ML-r2SCAN+rVV10 gives amorphous Zn59Ge41 oxide (remark: a learned potential made the glass) a formation energy of -1.67 eV/atom.
ML-r²SCAN gives Be9C3N2 [Pnnm] an electronic permittivity by r2SCAN of 6.14.
ML-r²SCAN gives NbPd9Sb2 [P4/mmm] an estimated band gap of 0.00 eV.
ML-r2SCAN+U+rVV10 predicts that Rb3TiBr6 [P2_1/c] has a shear modulus of 7.1 GPa.
ML-r2SCAN+rVV10 with HSE06 band edges predicts that BaNiO3(11-20) (P6_3/mmc) grown on C(100) (Fd-3m), fit 3 has a valence offset (film less substrate) of -1.17 eV.
ML-r²SCAN predicts that the (001) surface of Bi2CS [C2/m] has a work function of 3.99 eV.
ML-r²SCAN predicts that Mg8RhIr2 [Immm] has a shear modulus of 37.8 GPa.
ML-r²SCAN gives Ca3La2Pr4O12 [Fd-3m] a mean electron mass of 0.65 m_e.
ML-r2SCAN+rVV10 gives Al9Ga3Sn2Se20(010) [Cc] a surface energy of 0.47 J/m2.
an ML model of a learned potential predicts that amorphous Ge18Si11As7Te57Se7 has a density of 4.82 g/cm³.
ML-r²SCAN predicts that In5As3S3 [Pmm2] has an estimated band gap of 0.69 eV.
ML-r²SCAN predicts that V3Pt2O5(001) [Imma] has a work function of 5.09 eV.